triclinic WIrCa2O6 (P-1)
functional: ML-HSE06
estimated E_g: 1.24 eV

monoclinic Rb2B12F12·2H2O (P21/c)
functional: ML-HSE06
estimated E_g: 4.64 eV

hexagonal Cu2AgAsO4 (P63cm)
functional: ML-HSE06
estimated E_g: 1.27 eV

K5Na20Li5Al3In2As15 (P-1)
functional: ML-HSE06
estimated E_g: 1.42 eV

rhombohedral SnTi3Y4O14 (R-3m)
functional: ML-HSE06
estimated E_g: 4.69 eV

triclinic Hg2Ti2MgCaC2O12 (P1)
functional: ML-HSE06
estimated E_g: 3.39 eV

orthorhombic RuTe7F48 (Immm)
functional: ML-HSE06+D3
estimated E_g: 3.35 eV

cubic SnTiBiTlO6 (F-43m)
functional: ML-HSE06
estimated E_g: 2.39 eV

Ca6TiHg2Bi2O17 (R-3m)
functional: ML-HSE06
estimated E_g: 1.63 eV

tetragonal AgLiNa2Se2 (P-4m2)
functional: ML-HSE06+D3
estimated E_g: 1.89 eV

rhombohedral WSn2O6 (R-3c)
functional: ML-HSE06
estimated E_g: 1.24 eV

monoclinic Sr2BaF7 (C2/m)
functional: ML-HSE06
estimated E_g: 2.31 eV

Fr2KMoF6 (Fm-3m)
functional: ML-HSE06
estimated E_g: 3.97 eV

trigonal Rb2H28PtC17N10 (P-3)
functional: ML-HSE06
estimated E_g: 4.51 eV

Rb3Cu3P2 (R-3m)
functional: ML-HSE06
estimated E_g: 2.07 eV

Yb3Al2Cd3Cu11S17 (P4mm)
functional: ML-HSE06
estimated E_g: 0.21 eV

tetragonal RhMnAsO (P4/nmm)
functional: ML-HSE06 with spin-orbit coupling
estimated E_g: 0.00 eV

rhombohedral Tl2AlAsP2O10 (R3)
functional: ML-HSE06
estimated E_g: 4.91 eV

orthorhombic PtY6S4 (Cmcm)
functional: ML-HSE06
estimated E_g: 0.00 eV

monoclinic AlTlAg2Te2Se2 (C2)
functional: ML-HSE06+D3
estimated E_g: 0.87 eV

monoclinic UY2Na2Se6 (C2/m)
functional: ML-HSE06
estimated E_g: 2.46 eV

orthorhombic WZn2O5 (Cmcm)
functional: ML-GW (G0W0 from r2SCAN)
estimated E_g: 4.11 eV

orthorhombic NbAgRb2Se4 (Fddd)
functional: ML-HSE06
estimated E_g: 2.62 eV

monoclinic Bi2LaBaS6 (P21/c)
functional: ML-HSE06
estimated E_g: 1.39 eV

orthorhombic TiUBa2Te7 (Pnma)
functional: ML-HSE06
estimated E_g: 0.09 eV

monoclinic Zr9Y20N32 (Cm)
functional: ML-HSE06
estimated E_g: 1.35 eV

rhombohedral CsNO3 (R3m)
functional: ML-G0W0 with spin-orbit coupling
estimated E_g: 7.63 eV

BaSrZnSbP (Cmc21)
functional: ML-HSE06
estimated E_g: 0.70 eV

NiPt(AsO3)2 (R-3)
functional: ML-HSE06
estimated E_g: 3.18 eV

monoclinic TiMnNaBr6 (C2)
functional: ML-HSE06
estimated E_g: 2.34 eV

rhombohedral PaCo2Te3 (R-3m)
functional: ML-HSE06
estimated E_g: 0.00 eV

K4Sb2IBrCl10 (P4/mmm)
functional: ML-HSEsol
estimated E_g: 0.35 eV